## Dy4Ir7Ge6 (Im-3m)
ML-r2SCAN meta-GGA results
resistivity at 300 K: 44.4 μΩ cm